Rough figures, taken from calculations and perturbed at random

## zinc-blende AlAs, substitutional Te on the As sublattice next to Te in place of one As atom
approximate HSE06 results
remark: the host may rearrange around Te_As–Te_As(0)
energy of the +2/0 transition below the conduction band bottom: -0.02 eV

## α-Al2O3, N on O's site next to N on O's site
approximate HSE06 results
remark: the host may rearrange around N_O–N_O(+3)
depth of the +3/+2 level below the CBM: 7.13 eV

## cuprite Cu2O, Mg-on-Cu substitution immediately neighbouring N occupying one O site
approximate HSE06 results
remark: Mg_Cu–N_O(+1) has rearranged away from the named sites; Mg_Cu–N_O(0) has rearranged away from the named sites
E_C − ε(+1/0): 1.56 eV

## C (space group Fd-3m), boron atom occupying a carbon site paired with boron at a carbon site
approximate HSE06 results
charge transition level (0/-1) below the conduction band minimum: 4.02 eV

## 4H-SiC, scandium atom occupying a silicon site next to interstitial hydrogen
approximate HSE06 results
remark: at or just beyond a band edge in HSE06
depth of the +1/0 level below the CBM: 2.72 eV

## alpha-quartz SiO2 (space group P3221), Al_Si-Li_i pair
approximate HSE06 results
remark: some electrons of Al_Si–Li_i(-2) may be the host's own
transition level below conduction band (0/-2): 0.22 eV